Compound; Space group; Case; Functional; Result
Zn3W4(31-2) slab; C2/m; -; ML-RPBE; oxygen adsorption energy calculated with the RPBE functional -1.31 eV
InAl2As3; P3m1; (10-10) surface; ML-RPBE; carbon adsorption energy calculated with the RPBE functional 4.13 eV